Estimated by a model fitted to DFT

- 4H-SiC (P63mc), Bi on Si's site next to Ga on Si's site: ML-predicted HSE06 (remark: shallow levels aren't counted) (0/2-) CTL above the VBM 2.83 eV
- rutile SnO2 (P42/mnm), Ba on Sn's site next to In on Sn's site: ML-estimated HSE06 (remark: shallow levels aren't counted) (0/-) CTL above the VBM 1.01 eV
- AlAs, vanadium in an interstitial position adjacent to sodium in an interstitial position: estimated HSE06 (remark: shallow levels aren't counted) (2+/+) CTL above the VBM 1.38 eV
- rutile TiO2, rhenium-for-titanium substitution adjacent to a fluorine-for-oxygen substitution: ML-predicted HSE06 (remark: shallow levels aren't counted) (3+/2+) CTL above the VBM 2.4 eV
- monoclinic ZrO2, chlorine in an interstitial position adjacent to a carbon-for-oxygen substitution: estimated HSE06 (remark: shallow levels aren't counted) (-/2-) CTL above the VBM 3.47 eV
- wurtzite GaN (P63mc), Fe on Ga's site next to Nb on Ga's site: ML-predicted HSE06 (remark: shallow levels aren't counted) (0/-) CTL above the VBM 3.06 eV
- baddeleyite-type HfO2, sodium in an interstitial position adjacent to a fluorine-for-oxygen substitution: surrogate HSE06 (remark: shallow levels aren't counted) (2+/0) CTL above the VBM 5.08 eV
- GaAs, nitrogen in an interstitial position adjacent to a silicon-for-gallium substitution: ML-predicted HSE06 (remark: shallow levels aren't counted) (+/0) CTL above the VBM 0.14 eV